Rough figures, taken from calculations and perturbed at random

When the nearest-neighbour pair of N on the O sublattice and F occupying one O site in HfZrO4 (Pc) (an ordered alloy) is calculated with approximate HSE06, the E(+2/0) − E_VBM is 2.02 eV.
We ran approximate HSE06 on the Hf monovacancy and the V_O defect side by side in polar orthorhombic HfO2 (remark: v_Hf–v_O(-4) may not be converged; v_Hf–v_O(-6) may not be converged) and found that its thermodynamic charge transition level (-4/-6) from the valence band is 5.15 eV.
We ran approximate r2SCAN on Au(i)^+1 in ZnSe (zinc-blende) and found that its migration barrier (in all three dimensions) is 0.55 eV.
We ran approximate HSE06 on a complex of arsenic in place of one silicon atom and an extra, interstitial nitrogen atom in c-Si and found that its +2/0 level, VBM-referenced is -0.04 eV.
We ran approximate HSE06 on the As_C-Be_C pair in diamond and found that its binding energy (positive if they attract) (As_C(+1) + Be_C(-1) → As_C–Be_C(0)) is 2.13 eV.
When H at an interstitial site immediately neighbouring N occupying one O site in θ-Al2O3 is calculated with approximate HSE06, the reaction energy gain for N_O(-1) + H_i(+1) → N_O–H_i(0) is 2.19 eV.
When B substituting for Ge immediately neighbouring As substituting for Ge in diamond-cubic Ge (Fd-3m) is calculated with approximate HSE06, the fixed-charge binding energy (q = 0) is -0.14 eV.
When Ga on Mg's site next to Na on Mg's site in MgO (Fm-3m) is calculated with approximate HSE06, the binding energy (positive if they attract) (Ga_Mg(-1) + Na_Mg(-1) → Ga_Mg–Na_Mg(-2)) is -0.62 eV.
We ran approximate HSE06 on a vacancy left by a missing Y atom adjacent to an interstitial H atom in cubic Y2O3 (Ia-3) and found that its binding energy of the complex formed via v_Y(-3) + H_i(+1) → v_Y–H_i(-2) is 1.66 eV.
When a vacancy on the P sublattice immediately neighbouring Zn substituting for In in ZB InP is calculated with approximate HSE06, the binding energy (positive if they attract) (Fermi level at the conduction band's bottom) is 0.26 eV.
We ran approximate HSE06 on a complex of N at an O site and a H_i interstitial in cubic In2O3 and found that its binding energy in the neutral charge state is 2.37 eV.
When the first-neighbour pair formed by the Si_Hf substitutional defect and Al substituting for Si in hafnon, HfSiO4 is calculated with approximate HSE06 (remark: Al_Si–Si_Hf(+1) can rearrange into a lower defect; Al_Si–Si_Hf can rearrange into a lower defect; the host may rearrange around Al_Si–Si_Hf(+1)), the ε(+1/0) − E_V is 0.72 eV.